Estimates, from a fitted model

Columns: ML-estimated enthalpy of formation [eV atom⁻¹]; ML-estimated average atomic volume [Å³]; ML-estimated melting point [K]; ML-estimated bulk modulus [GPa]
Fe₄C (iron carbide) 0.05 10.17 1394 170
Co2TiMn -0.33 12.48 1691 183
IrTiO₄ (iridium titanium oxide) -2.03 10.62 1804 262
AsH6Br3 -0.29 18.05 286 7.8
SbZn2 -0.04 22.0 672 52
Co-Al compound CoAl₂ -0.40 13.65 1435 131
Fe₄Si₈Tb -0.42 13.38 1605 160
FeGe₃ (iron germanide) -0.04 15.57 980 114
H₆Mo₁₀O₃₃ -1.75 12.50 775 37.5
Cs₇Ga₂Pd₂F₁₇ (cesium gallium palladium fluoride) -2.73 19.62 987 31.9
Y-Ho compound Y₆Ho₂₃ -0.08 31.3 1563 40.2
W2Cl6O21 -0.36 14.93 375 16.8
Rb₂SrO₅ (rubidium strontium oxide) -1.51 18.66 981 34.7
LiSb (lithium antimonide) -0.44 22.5 800 28.8
Sm₃YCuS₇ (samarium yttrium copper sulfide) -2.04 21.5 1637 75
Ag3Bi 0.03 19.88 819 77
Hf-Ni compound HfNi₅ -0.38 12.33 1737 195
DyFO -4.22 13.18 2429 143
Rb2SCl6 -1.18 27.2 759 16.0
BaMg₇Ge₄ (barium magnesium germanide) -0.42 23.1 1349 49.6
GeS₃Tl₂ -0.44 26.8 771 20.7
CaGa₂H₈ -0.13 12.76 442 16.4
AlCMo -0.29 12.10 2098 196
Rb₂NaLuCl₆ (rubidium sodium lutetium chloride) -2.44 29.1 1065 21.9
Ca-Pr compound CaPr -0.07 38.7 1113 23.6
NbAl1.36Cu0.64 -0.43 15.28 1717 159
Co-Y-Mo compound Co₂YMo -0.13 15.81 1509 141
BrLiO₃ -0.74 13.27 567 30.4
BiCdCl₃I₂ -0.88 32.4 644 18.1
Fe₂.₉₅Hf₀.₀₅Si (iron hafnium silicide) -0.23 11.43 1663 170
Ca-Sn compound CaSn₂ -0.51 29.1 1069 39.3
K₂NaGdCl₆ (potassium sodium gadolinium chloride) -2.41 28.4 951 21.8